Within ML-r2SCAN, a (122)-oriented orthorhombic MgAgAl surface [Amm2, no. 38] is found to have a surface energy γ of 1.0 J m-2. Within ML-r2SCAN+U, AgNiAlF6 [P42nm] is found to have an estimated electronic band gap of 2.9 eV. hexagonal LaPoF [P6_3/mmc, no. 194] was studied in ML-DD-r2SCANH, where its estimated electronic band gap equals 1.4 eV. Within ML-r2SCAN+rVV10, orthorhombic Y2Mg8Sn6Bi3Sb [Pmmm, no. 47] is found to have an estimated electronic band gap of 0.0 eV. triclinic Se7H6N2Cl8 [P1, no. 1] was studied in ML-r2SCAN+rVV10, where its electron effective mass m* equals 1.9 m_e. Within ML-r2SCAN, a (11-20)-oriented rhombohedral NaSn4(PO4)3 surface [R3c, no. 161] is found to have a surface energy γ of 0.4 J m-2. Within ML-r2SCAN, a dilute Zr solute in tetragonal arsenic (As) [I4_1/amd, no. 141] is found to have a solution energy relative to the elemental solute of -1.4 eV. Within ML-r2SCAN+rVV10, the Ni(001)–C54-structured TiSi2(111) interface (remark: this method failed a lab check) is found to have a work of separation of 4.3 J m-2. Within ML-PBEsol, tetragonal cadmium thioindate (CdIn2S4) [I-4, no. 82] is found to have an estimated electronic band gap of 1.4 eV. Within ML-r2SCAN with hybrid band edges, the Ge–a-N2O5 interface (remark: a learned potential made the glass; this method failed a lab check) is found to have a conduction band offset (N2O5 minus Ge) of 2.8 eV. orthorhombic Rb2CoSbS4 [Pbcm, no. 57] was studied in ML-r2SCAN+rVV10, where its mh* equals 9 m_e. triclinic C18H20N8O2Pt [P-1, no. 2] (T = 300 K) was studied in ML-r2SCAN, where its κL (isotopically pure) equals 1.4 W/(m K). Sc4Nb2C3O3 [P-3m1] was studied in ML-r2SCAN, where its elastic shear modulus equals 144 GPa. Within ML-r2SCAN with HSE06 band edges, the point defect Gd_i in monoclinic Ac2Gd3Sb3H2O14 [C2/c, no. 15] (at the allowed chemical potentials that minimize its formation energy) (remark: further charges may be stable) is found to have a formation energy for EF in the middle of the band gap of 4.7 eV. Within ML-r2SCAN, hexagonal LaCuZn [P-62m, no. 189] is found to have an ωp of 3.6 eV. MgAg on diamond(001) was studied in ML-r2SCAN with HSE06 band edges (remark: this method failed a lab check), where its n-type SBH equals 4.5 eV. Within ML-r2SCAN+rVV10, the ML WSe2/Ni(111) interface is found to have an unrelaxed W_sep of 1.1 J m-2. cubic MgCuIrGa [F-43m, no. 216] was studied in ML-r2SCAN, where its ωp equals 7.2 eV. rhombohedral Mo4C3 [R3m, no. 160] was studied in ML-PBEsol + spin-orbit coupling, where its electron-phonon resistivity at 300 K equals 63 uOhm cm. monoclinic CuP3O9 [Cc, no. 9] was studied in ML-DD-r2SCANH with spin-orbit coupling, where its estimated electronic band gap equals 3.6 eV. Within ML-r2SCAN+rVV10, Bi(0001) on YF3(001) (β-YF3 structure) (remark: this method failed a lab check) is found to have a work of separation of 0.3 J m-2. amorphous B2O3-doped HfO2 (19.8 mol% B2O3) was studied in ML-r2SCAN with HSE06's shift (remark: a learned potential made the glass; this method failed a lab check), where its estimated optical band gap Eg from the Tauc plot equals 5.7 eV. monoclinic Sr3Ba5Mn8O24 [C2, no. 5] was studied in ML-r2SCAN, where its bulk modulus B0 equals 108 GPa. monoclinic Ra4Fe2Ni11P2N8 [P2_1/m, no. 11] was studied in ML-r2SCAN, where its ωp equals 1.5 eV.